Surrogate-model predictions

Within surrogate HSE, the Ni<sub>i</sub>–Sn<sub>Hf</sub> complex in ferroelectric orthorhombic HfO<sub>2</sub> (remark: shallow levels aren't counted) is found to have an ε(0/−2) − E<sub>v</sub> of 4.54 eV. The Te<sub>S</sub>–B<sub>Mo</sub> complex in molybdenite (MoS<sub>2</sub>) in #194 was studied in ML-HSE (remark: shallow levels aren't counted), where its ε(−2/−3) − E<sub>v</sub> equals 1.27 eV. The Zn<sub>C</sub>–Cl<sub>C</sub> complex in 3C-SiC in #216 was studied in surrogate HSE, where its binding energy E<sub>b</sub> (neutral pair from neutral constituents, > 0 is attractive) equals 3.43 eV. Within ML-estimated HSE, the Cr<sub>i</sub>–Si<sub>Ge</sub> complex in zinc blende Si<sub>0.5</sub>Ge<sub>0.5</sub> (ordered arrangement of the alloy atoms) is found to have a binding energy E<sub>b</sub> (Si<sub>Ge</sub><sup>0</sup> + Cr<sub>i</sub><sup>+1</sup> → (Si<sub>Ge</sub>-Cr<sub>i</sub>)<sup>+1</sup>, > 0 is attractive) of 0.45 eV. The H<sub>i</sub>–Cl<sub>Te</sub> complex in ZnTe in #216 was studied in estimated HSE (remark: shallow levels aren't counted), where its ε(+2/0) − E<sub>v</sub> equals 0.7 eV. Hf on Sc's site next to a vacancy of O in cubic Sc2O3 in Ia-3 was studied in ML-HSE, where its binding energy E<sub>b</sub> (Hf<sub>Sc</sub><sup>-1</sup> + V<sub>O</sub><sup>0</sup> → (Hf<sub>Sc</sub>-V<sub>O</sub>)<sup>-1</sup>, > 0 is attractive) equals 0.53 eV. Within ML-estimated HSE, Be on Zr's site next to P on Zr's site in monoclinic ZrO2 in P21/c (remark: shallow levels aren't counted) is found to have an ε(−1/−3) − E<sub>v</sub> of 4.44 eV. Within ML-predicted r²SCAN, vacancy-mediated Zn diffusion on the C sublattice in C in #227 (diamond-cubic, q = -1) is found to have a migration barrier of 8.09 eV. Within estimated HSE, the N<sub>i</sub>–Li<sub>i</sub> complex in cubic In<sub>2</sub>O<sub>3</sub> (remark: shallow levels aren't counted) is found to have an E<sub>c</sub> − ε(+2/+1) of 0.99 eV. Within ML-predicted HSE, the Mn<sub>i</sub>–Sb<sub>Si</sub> complex in beta-Si<sub>3</sub>N<sub>4</sub> in #176 is found to have a binding energy E<sub>b</sub> (Sb<sub>Si</sub><sup>-1</sup> + Mn<sub>i</sub><sup>0</sup> → (Sb<sub>Si</sub>-Mn<sub>i</sub>)<sup>-1</sup>, > 0 is attractive) of 1.05 eV. The Si<sub>As</sub>–Ba<sub>Ga</sub> complex in ZB GaAs was studied in ML-predicted HSE, where its binding energy E<sub>b</sub> (Ba<sub>Ga</sub><sup>+1</sup> + Si<sub>As</sub><sup>-1</sup> → (Ba<sub>Ga</sub>-Si<sub>As</sub>)<sup>0</sup>, > 0 is attractive) equals 0.68 eV. The Ti<sub>Ga</sub>–Br<sub>N</sub> complex in hexagonal GaN was studied in ML-HSE (remark: shallow levels aren't counted), where its ε(+3/+2) − E<sub>v</sub> equals 1.53 eV. Br<sub>i</sub> diffusion in BeO in #186 (wurtzite, q = +1) was studied in ML-predicted HSE, where its migration barrier equals 1.97 eV. The Mg<sub>B</sub>–C<sub>B</sub> complex in h-BN in #194 was studied in ML-estimated HSE, where its binding energy E<sub>b</sub> (C<sub>B</sub><sup>+1</sup> + Mg<sub>B</sub><sup>0</sup> → (C<sub>B</sub>-Mg<sub>B</sub>)<sup>+1</sup>, > 0 is attractive) equals 1.13 eV. Sc on Ti's site next to Zn on Ti's site in anatase TiO2 in I41/amd was studied in ML-estimated HSE, where its binding energy E<sub>b</sub> (E<sub>F</sub> at the CBM, > 0 is attractive) equals -0.19 eV. Within ML-HSE, Al on Zr's site next to Te on O's site in HfZrO4 in Pc (an ordered alloy) is found to have a binding energy E<sub>b</sub> (Al<sub>Zr</sub><sup>-1</sup> + Te<sub>O</sub><sup>+2</sup> → (Al<sub>Zr</sub>-Te<sub>O</sub>)<sup>+1</sup>, > 0 is attractive) of 2 eV. Within ML-predicted r²SCAN, Ni migration by the interstitial mechanism in HfSiO4 in I41/amd (zircon-type, charge +1) is found to have a migration barrier of 0.43 eV. Within ML-predicted r²SCAN, vacancy-mediated W diffusion on the Ga sublattice in Ga<sub>2</sub>O<sub>3</sub> in #12 (β-phase, q = -3) is found to have a migration barrier of 2.64 eV. B<sub>i</sub> diffusion in LaAlO<sub>3</sub> in #167 (rhombohedral, q = -1) was studied in ML-HSE, where its migration barrier equals 1.89 eV. Within estimated HSE, the Ti<sub>Al</sub>–S<sub>O</sub> complex in α-Al<sub>2</sub>O<sub>3</sub> is found to have a binding energy E<sub>b</sub> (S<sub>O</sub><sup>0</sup> + Ti<sub>Al</sub><sup>0</sup> → (S<sub>O</sub>-Ti<sub>Al</sub>)<sup>0</sup>, > 0 is attractive) of 0.26 eV. Li on Ti's site next to Na on Ti's site in tetragonal SrTiO3 in I4/mcm was studied in ML-HSE, where its binding energy E<sub>b</sub> (Li<sub>Ti</sub><sup>-3</sup> + Na<sub>Ti</sub><sup>-1</sup> → (Li<sub>Ti</sub>-Na<sub>Ti</sub>)<sup>-4</sup>, > 0 is attractive) equals 0.23 eV. The Sn<sub>Al</sub>–As<sub>Al</sub> complex in wurtzite AlN in #186 was studied in surrogate HSE (remark: shallow levels aren't counted), where its ε(−2/−3) − E<sub>v</sub> equals 5.29 eV. N on F's site next to a vacancy of Ca in CaF2 in Fm-3m was studied in estimated HSE (remark: shallow levels aren't counted), where its ε(+3/+2) − E<sub>v</sub> equals 1.29 eV. The Cl<sub>i</sub>–Y<sub>Sn</sub> complex in romarchite (SnO) was studied in ML-predicted HSE (remark: shallow levels aren't counted), where its ε(+2/0) − E<sub>v</sub> equals 0.18 eV. Within ML-HSE, As on O's site next to C on Zr's site in ZrSiO4 in I41/amd is found to have a binding energy E<sub>b</sub> (As<sub>O</sub><sup>+1</sup> + C<sub>Zr</sub><sup>0</sup> → (As<sub>O</sub>-C<sub>Zr</sub>)<sup>+1</sup>, > 0 is attractive) of 2.96 eV. Within ML-predicted HSE, the N<sub>i</sub>–Na<sub>W</sub> complex in 2H-WSe<sub>2</sub> (remark: shallow levels aren't counted) is found to have an ε(+1/0) − E<sub>v</sub> of 0.11 eV. Vacancy-mediated N diffusion on the As sublattice in AlAs in #216 (zinc-blende, q = -3) was studied in estimated r²SCAN, where its migration barrier equals 2.71 eV. Within surrogate r²SCAN, Cl migration by the interstitial mechanism in Ge in Fd-3m (diamond-cubic, charge -1) is found to have a migration barrier of 1.16 eV. Within ML-predicted HSE, the Zn<sub>Si</sub>–P<sub>Si</sub> complex in α-quartz SiO<sub>2</sub> is found to have a binding energy E<sub>b</sub> (neutral pair from neutral constituents, > 0 is attractive) of 6.29 eV. Interstitial Cr next to interstitial F in Si2N2O in Cmc21 was studied in ML-predicted HSE (remark: shallow levels aren't counted), where its ε(−1/−2) − E<sub>v</sub> equals 6.06 eV. Within ML-predicted HSE, the Zn<sub>In</sub>–K<sub>In</sub> complex in CuAu-I ordered In<sub>0.5</sub>Ga<sub>0.5</sub>As in #115 (ordered arrangement of the alloy atoms) is found to have a binding energy E<sub>b</sub> (K<sub>In</sub><sup>0</sup> + Zn<sub>In</sub><sup>-1</sup> → (K<sub>In</sub>-Zn<sub>In</sub>)<sup>-1</sup>, > 0 is attractive) of 0.3 eV. Within ML-predicted HSE, Cu on Zn's site next to interstitial O in wurtzite ZnO in P63mc is found to have a binding energy E<sub>b</sub> (Cu<sub>Zn</sub><sup>0</sup> + O<sub>i</sub><sup>0</sup> + e⁻ → (Cu<sub>Zn</sub>-O<sub>i</sub>)<sup>-1</sup>, > 0 is attractive) of 0.49 eV.